According to ML-r²SCAN on a learned potential's paths, Mg migration by the vacancy mechanism in LaMg9Ir3 [C2/m] (path: the easiest) has a migration barrier of 0.53 eV.
At the ML-HSE06 on a learned potential's paths level, oxygen vacancy migration in Ca1 O6 Sb2 [No. 62] (ion charge: -2, path: the easiest) shows a migration barrier of 1.00 eV.
According to ML-r²SCAN on a learned potential's paths, strontium interstitial migration in Ba5 Sr1 [No. 123] (path: the easiest) has a migration barrier of 0.30 eV.
At the ML-r²SCAN on a learned potential's paths level, oxygen interstitial migration in Bi2 Mg1 O6 [No. 150] (ion charge: 2, path: the easiest) shows a migration barrier of 1.02 eV.
According to ML-HSE06 on a learned potential's paths, nitrogen interstitial migration in Ba1 N2 O4 Zr3 [No. 1] (ion charge: 3, path: the easiest) has a migration barrier of 1.13 eV.
According to ML-HSE06 on a learned potential's paths, magnesium interstitial migration in Al2 Mg1 N4 Sn1 [No. 121] (ion charge: 2, path: the easiest) has a migration barrier of 2.05 eV.
According to ML-r²SCAN on a learned potential's paths, titanium interstitial migration in Mo1 Tc2 Ti1 [No. 225] (path: the easiest) has a migration barrier of 0.91 eV.
At the ML-r²SCAN+rVV10 on a learned potential's paths level, lanthanum interstitial migration in La2 Sc1 Te1 [No. 123] (path: the easiest) shows a migration barrier of 0.20 eV.
According to ML-r²SCAN+U on a learned potential's paths, indium vacancy migration in In2 Mn2 O7 [No. 227] (ion charge: 3, path: the easiest) has a migration barrier of 2.05 eV.
At the ML-r²SCAN on a learned potential's paths level, vanadium vacancy migration in O6 V2 Zn1 [No. 136] (ion charge: 2, path: the easiest) shows a migration barrier of 1.94 eV.
According to ML-r²SCAN+rVV10 on a learned potential's paths, cadmium vacancy migration in Cd1 Ge1 In1 Sb3 [No. 4] (ion charge: 2, path: the easiest) has a migration barrier of 1.15 eV.
At the ML-r²SCAN on a learned potential's paths level, silver interstitial migration in Ag2 S3 Si1 [No. 36] (ion charge: 1, path: the easiest) shows a migration barrier of 0.05 eV.
According to ML-r²SCAN+U on a learned potential's paths, strontium vacancy migration in O13 Sr2 Ti6 [No. 12] (ion charge: 2, path: the easiest) has a migration barrier of 2.60 eV.
According to ML-r²SCAN on a learned potential's paths, calcium vacancy migration in As2 Ca1 Co2 [No. 139] (path: the easiest) has a migration barrier of 2.23 eV.
At the ML-HSE06 on a learned potential's paths level, tellurium vacancy migration in Dy2 S2 Te1 [No. 14] (ion charge: 2, path: the easiest) shows a migration barrier of 1.59 eV.
According to ML-HSE06 on a learned potential's paths, oxygen vacancy migration in Ca1 O6 Sr1 Ti2 [No. 107] (ion charge: -2, path: the easiest) has a migration barrier of 0.45 eV.